Rough figures, taken from calculations and perturbed at random

monoclinic hafnium oxide (P21/c), La–Sr defect pair (La_Hf–Sr_Hf) | approximate hybrid DFT (HSE06) (remark: the host may rearrange around La_Hf–Sr_Hf(0); the host may rearrange around La_Hf(+2); the host may rearrange around Sr_Hf(+2)) | Eb (energy released on pairing) for Fermi level at the host's own trapped hole's level: -0.04 eV